Estimates from a network trained on simulations for materials that may not exist (not simulated directly):

[ML-r2SCAN+rVV10] melt-quenched amorphous Si0.81Al0.11B0.08O0.855N0.7 (remark: a learned potential made the glass): energy of formation ΔEf = -2.0 eV atom⁻¹
[ML-r2SCAN+rVV10] amorphous B44In35Te21 oxide (remark: a learned potential made the glass): energy of formation ΔEf = -2.0 eV atom⁻¹
[ML-r2SCAN+rVV10] amorphous Ti51La27C22 oxide (remark: a learned potential made the glass): energy of formation ΔEf = -3.3 eV atom⁻¹
[ML-r2SCAN+rVV10] amorphous Se63Si21Zn12Ag4 oxide (remark: a learned potential made the glass): energy of formation ΔEf = -1.5 eV atom⁻¹
[ML-r2SCAN+rVV10] melt-quenched amorphous Pd16Si84 (at.%, 2.656 g/cc) (remark: a learned potential made the glass): energy of formation ΔEf = 0.1 eV atom⁻¹
[ML-r2SCAN+rVV10] melt-quenched amorphous Te31Se69 (at.%) (remark: a learned potential made the glass): energy of formation ΔEf = 0.1 eV atom⁻¹
[ML-r2SCAN+rVV10] melt-quenched amorphous Si0.79Zr0.14Al0.07O0.405N1.04 (remark: a learned potential made the glass): energy of formation ΔEf = -1.6 eV atom⁻¹
[ML-r2SCAN+rVV10] melt-quenched amorphous (ZnO)0.587(SiO2)0.326(Bi2O3)0.087 (remark: a learned potential made the glass): energy of formation ΔEf = -2.1 eV atom⁻¹
[ML-r2SCAN+rVV10] melt-quenched amorphous Si0.51Al0.32Sr0.17O0.668N0.668 (remark: a learned potential made the glass): energy of formation ΔEf = -2.1 eV atom⁻¹
[ML-r2SCAN+rVV10] melt-quenched amorphous (BaO)0.701(Nb2O5)0.299 (remark: a learned potential made the glass): energy of formation ΔEf = -3.1 eV atom⁻¹
[ML-r2SCAN+rVV10] melt-quenched amorphous Ge15Te22S63 (at.%) (remark: a learned potential made the glass): energy of formation ΔEf = -0.1 eV atom⁻¹
[ML-r2SCAN+rVV10] melt-quenched amorphous Sn58C20N15H7 (at.%, 2.235 g/cc) (remark: a learned potential made the glass): energy of formation ΔEf = 0.2 eV atom⁻¹
[ML-r2SCAN+rVV10] amorphous Sn oxide (remark: a learned potential made the glass): energy of formation ΔEf = -1.7 eV atom⁻¹
[ML-r2SCAN+rVV10] melt-quenched amorphous (SiO2)0.582(Al2O3)0.234(B2O3)0.184 (remark: a learned potential made the glass): energy of formation ΔEf = -2.9 eV atom⁻¹
[ML-r2SCAN+rVV10] melt-quenched amorphous Hf11N63H26 (at.%, 1.929 g/cc) (remark: a learned potential made the glass): energy of formation ΔEf = -0.5 eV atom⁻¹
[ML-r2SCAN meta-GGA] a-Fe88Ca6B6 (at.%) (remark: a learned potential made the glass): energy of formation ΔEf = 0.1 eV atom⁻¹